- SrRhZrZn$_{2}$ (Amm2): ML-r2SCAN maximum Drude plasma frequency 3.67 eV
- Zr3Fe2Bi3 (P4/mmm): ML-r2SCAN maximum Drude plasma frequency 4.19 eV
- Se4Ca2ZnGa (R-3m): ML-r2SCAN maximum Drude plasma frequency 3.09 eV
- TiCu$_{2}$Ag (Cmcm): ML-r2SCAN maximum Drude plasma frequency 4.16 eV
- Sc$_{6}$Ti$_{2}$As$_{3}$Se (C2/m): ML-r2SCAN maximum Drude plasma frequency 2.00 eV
- ZrRh (Cmcm): ML-r2SCAN maximum Drude plasma frequency 5.08 eV
- BaTa2N3 (Immm): ML-r2SCAN maximum Drude plasma frequency 4.30 eV
- Zr$_{5}$Mn$_{10}$Sn$_{6}$Rh$_{9}$ (P4/mmm): ML-r2SCAN maximum Drude plasma frequency 2.38 eV
- MgRu$_{2}$ (Cmcm): ML-r2SCAN maximum Drude plasma frequency 5.65 eV
- ScZrPt (Pnma): ML-r2SCAN maximum Drude plasma frequency 2.66 eV
- Pd$_{2}$Ga$_{3}$Sc (R$\bar{3}$m): ML-r2SCAN maximum Drude plasma frequency 5.04 eV
- LaAu (P4/mmm): ML-r2SCAN maximum Drude plasma frequency 5.62 eV
- TiCrGa$_{21}$B$_{12}$ (Amm2): ML-r2SCAN maximum Drude plasma frequency 3.65 eV
- Sc$_{2}$Mg$_{8}$Ag (P4/mmm): ML-r2SCAN maximum Drude plasma frequency 4.28 eV
- Sr$_{2}$Ag$_{3}$Au (Cm): ML-r2SCAN maximum Drude plasma frequency 4.82 eV
- Ca$_{2}$La$_{3}$Si$_{6}$Ge (P$\bar{4}$b2): ML-r2SCAN maximum Drude plasma frequency 3.30 eV
- HfFeAlIn (Pmmm): ML-r2SCAN maximum Drude plasma frequency 3.20 eV
- Y$_{3}$Li$_{3}$Zn$_{8}$ (Immm): ML-r2SCAN maximum Drude plasma frequency 4.60 eV
- Hf$_{5}$Ir$_{4}$Zn (C2/c): ML-r2SCAN maximum Drude plasma frequency 3.67 eV
- Ni$_{5}$AlP (P4/mmm): ML-r2SCAN maximum Drude plasma frequency 3.18 eV
- SrCaCu4N4 (Cmcm): ML-r2SCAN maximum Drude plasma frequency 3.95 eV
- Ga$_{4}$MoAg$_{5}$ (P4/mmm): ML-r2SCAN maximum Drude plasma frequency 6.83 eV
- Y$_{2}$Pd$_{3}$GaSi$_{4}$ (P$\bar{4}$m2): ML-r2SCAN maximum Drude plasma frequency 5.10 eV
- La$_{2}$IrPdAl$_{4}$ (Amm2): ML-r2SCAN maximum Drude plasma frequency 3.98 eV
- SrSc2Cu3Ge7Bi2 (Pmn21): ML-r2SCAN maximum Drude plasma frequency 5.02 eV
- Ba$_{2}$La$_{4}$Bi$_{3}$O$_{2}$ (I4/mmm): ML-r²SCAN+rVV10 maximum Drude plasma frequency 2.57 eV
- Ta2BAs (P63/mmc): ML-r2SCAN maximum Drude plasma frequency 3.28 eV
- CdSnSb (P$\bar{1}$): ML-r²SCAN+rVV10 maximum Drude plasma frequency 5.16 eV
- K4Ba3Bi7O21 (P4/mmm): ML-r²SCAN+rVV10 maximum Drude plasma frequency 3.02 eV
- BaMg$_{2}$Ga$_{2}$ (P1): ML-r2SCAN maximum Drude plasma frequency 3.88 eV
- Sr$_{8}$Ag$_{2}$P (C2/m): ML-r²SCAN+rVV10 maximum Drude plasma frequency 2.06 eV
- PbLa2Sb2Te2Se (P4/nmm): ML-r2SCAN maximum Drude plasma frequency 5.16 eV